# Predictions of a model fitted to DFT for known or invented materials (not calculations)

BaS in Fm-3m, interstitial Ba, in the growth that favours it most by ML-r²SCAN with HSE06 band edges (remark: further charges may be stable) => ΔHf (EF = E_VBM + Eg/2) 1.3 eV
Cs2Te3 in Cmc21, interstitial Ag, in the growth that favours it most by ML-r²SCAN+rVV10 with HSE06 band edges (remark: further charges may be stable) => ΔHf (EF = E_VBM + Eg/2) 0.6 eV